Surrogate-model predictions

surrogate r2SCAN+rVV10 gives R-3m SrNiF6(11-20) on I41/amd YPO4(100) a work of separation per unit area of 0.4 J m-2.
surrogate r2SCAN+rVV10 predicts that Cu₆Sn₅(100) on NbSe₃(001) has a work of separation per unit area of 0.8 J m-2.
surrogate r2SCAN+rVV10 predicts that Fm-3m Al(110) on Fddd TiSi2(111) has a work of separation per unit area of 2 J m-2.
surrogate r2SCAN+rVV10 predicts that PdCu₃(110) on Ta₃B₂(110) has a work of separation per unit area of 4.3 J m-2.